Machine-learning estimates, not calculations

[surrogate HSE06] ZrO2 (P21/c), Fe migration by the vacancy mechanism, monoclinic, on Zr's site, paired with a vacancy of Zr, charge 0: kinetic barrier to long-range diffusion = 2.96 eV
[surrogate HSE06] α-quartz GeO2, complex of beryllium substituting for germanium and strontium at a germanium site (remark: shallow levels aren't counted): transition level above valence band (-3/-4) = 4.51 eV